Estimated by a model fitted to DFT

Q: What does ML-estimated r2SCAN+rVV10 give for Cu(100) [Fm-3m]/TiO2(100) [P42/mnm] (remark: this method failed a lab check: work of separation)?
A: The work of separation is 0.95 J m-2.

Q: What does ML-estimated r2SCAN+rVV10 give for PdGa(111) [P213]/Co2MnSi(111) [Fm-3m]?
A: The work of separation is 4.2 J m-2.

Q: What does ML-estimated r2SCAN+rVV10 give for Pd3Sn(110) [Pm-3m]/Cu2CdGeSe4(103) [I-42m] (remark: this method failed a lab check: work of separation)?
A: The work of separation is 1.53 J m-2.

Task: estimate the ML-estimated r2SCAN+rVV10 result for P21/m TiS3(10-1) on I41/a BaAu2O4(112).
Answer: work of separation 1.77 J m-2

Q: What does ML-estimated r2SCAN+rVV10 give for Bi(01-12) [R-3m]/Cu2O(110) [Pn-3m] (remark: this method failed a lab check: work of separation)?
A: The work of separation is 1.08 J m-2.

Q: What does ML-estimated r2SCAN+rVV10 give for Bi3Se4(0001) [R-3m]/Cu2CdSnTe4(101) [I-42m] (remark: this method failed a lab check: work of separation)?
A: The work of separation is 0.37 J m-2.

Q: What does ML-estimated r2SCAN+rVV10 give for Cu2CdSnS4(001) [I-42m]/BaSnO3(100) [Pm-3m]?
A: The work of separation is 0.79 J m-2.

Q: What does ML-estimated r2SCAN+rVV10 give for Fe3C(110) [Pnma]/Ir3Ge7(100) [Im-3m]?
A: The work of separation is 3.17 J m-2.

Q: What does ML-estimated r2SCAN+rVV10 give for PtTe2(0001) [P-3m1]/LaZn(110) [Pm-3m]?
A: The work of separation is 1.49 J m-2.

Q: What does ML-estimated r2SCAN+rVV10 give for MoN(10-10) [P63mc]/MgPd(100) [Pm-3m]?
A: The work of separation is 2.59 J m-2.

Q: What does ML-estimated r2SCAN+rVV10 give for TmTl(100) [Pm-3m]/Mg2Si(111) [Fm-3m] (remark: this method failed a lab check: work of separation)?
A: The work of separation is 1.61 J m-2.

Task: estimate the ML-estimated r2SCAN+rVV10 result for VB2(10-12) [P6/mmm]/Ag(111) [Fm-3m].
Answer: work of separation 2.41 J m-2

Task: estimate the ML-estimated r2SCAN+rVV10 result for Fm-3m Fe3Al(100) on Fd-3m Co3O4(100) (remark: this method failed a lab check: work of separation).
Answer: work of separation 4.24 J m-2

Q: What does ML-estimated r2SCAN+rVV10 give for SrPd2(111) [Fd-3m]/AlF3(0001) [R-3c] (remark: this method failed a lab check: work of separation)?
A: The work of separation is 0.67 J m-2.

Task: estimate the ML-estimated r2SCAN+rVV10 result for Pt2Si3(0001) [P63/mmc]/Ru5Si3(100) [Pbam].
Answer: work of separation 4.4 J m-2

Q: What does ML-estimated r2SCAN+rVV10 give for P63/mmc BN(0001) on F-43m InP(111)B?
A: The work of separation is 0.27 J m-2.